compound, symmetry, system, theory, remark, result
(114)-oriented Fe3Pd4Mn surface, I4/mmm, -, ML-r2SCAN meta-GGA, -, E_surf 1.66 J m⁻²
monolayer WSe2 on Mo(111), -, -, ML-r2SCAN+rVV10 with HSE06 band edges, this method failed a lab check, n-type Schottky barrier height 0.68 eV
(001)-oriented ScO2C surface, P42/mbc, -, an ML model of the study of adsorption in HSE06 (starting from r2SCAN's structures), -, O adsorption energy (HSE06) 1.62 eV
a-Si0.96Al0.04O1.81N0.12, -, -, an ML model of a learned potential, -, density 2.27 g/cm³
(110)-oriented Fe4GeBPt12 surface, Fm-3m, -, ML-r2SCAN meta-GGA, -, E_surf 1.76 J m⁻²
LiCd2AlTe4, I-42m, Si at the Al position, ML-HSE06 hybrid DFT, further charges may be stable, (0/−) acceptor level above the valence band 1.94 eV
Ag3AuSeS, I213, Er at the Ag position, ML-HSE06 hybrid DFT, further charges may be stable; 4f levels left out, (+/0) donor level above the valence band 0.98 eV
AlTa/a-Al2O3, -, -, ML-r2SCAN meta-GGA, a learned potential made the glass, W_sep (unrelaxed) 1.79 J m⁻²
LiWSbO6, R3, -, ML-r2SCAN meta-GGA, -, hole effective mass mh* 3.8 m₀
ordered CrCdI1.5Br1.5, C2/c, -, ML-r2SCAN+rVV10, -, shear elastic modulus 8.0 GPa
amorphous Al61Si29Mg10 oxide, -, -, ML-r2SCAN+rVV10, a learned potential made the glass, density 2.87 g/cm³
CrHg2InS4, Cm, -, ML-r2SCAN+rVV10, without LO-TO splitting, highest phonon wavenumber at q = 0 (without LO–TO splitting) 365 cm⁻¹
Mg3La–4H-SiC(0001) interface, -, -, ML-r2SCAN with HSE06 band edges, this method failed a lab check, n-type Schottky barrier height 1.09 eV
Na6Ti2S7, P2/c, -, ML-r2SCAN meta-GGA, -, ion-clamped dielectric constant (r²SCAN) 4.20
amorphous Si93Zn7 oxynitride with 19% N, -, -, ML-r2SCAN+rVV10, a learned potential made the glass, modulus of elasticity in tension 92 GPa
1T-TaSe2–single-layer SnS interface, -, -, ML-r2SCAN+rVV10 with HSE06 band edges, this method failed a lab check, n-type Schottky barrier height 1.73 eV
ordered In0.75Ga0.25As, P-43m, "H at an interstitial site, in the growth that favours it most", ML-r2SCAN+rVV10 with HSE06 band edges, further charges may be stable, formation energy (EF = Eg/2) 1.52 eV
Y6IrCu5, Cmmm, -, ML-r2SCAN meta-GGA, -, Drude plasma frequency 4.22 eV
a-Al0.5Si0.44Ta0.06ON0.52, -, -, an ML model of a learned potential, -, density 3.24 g/cm³
PdCoO2(0001) [R-3m]/ZnSe(110) [F-43m] stack, -, -, ML-r2SCAN+rVV10 with HSE06 band edges, this method failed a lab check, n-type Schottky barrier height 0.73 eV
(211)-oriented Eu8Fe2Ir3Ru3 surface, Imma, -, ML-r2SCAN meta-GGA, -, WF 2.70 eV
"K2Te(111) [Fm-3m] on top of LiF(100) [Fm-3m], lattice match 2", -, -, ML-r2SCAN+rVV10 with HSE06 band edges, -, hole barrier from the film into the substrate 5.39 eV
(10-1)-oriented SmCu2Sn2 surface, Cm, -, ML-RPBE, -, adsorption energy of atomic oxygen at the GGA-RPBE level -0.63 eV
(112)-oriented SrAuRu3 surface, I4mm, -, ML-RPBE, -, adsorption energy of atomic oxygen at the GGA-RPBE level -0.81 eV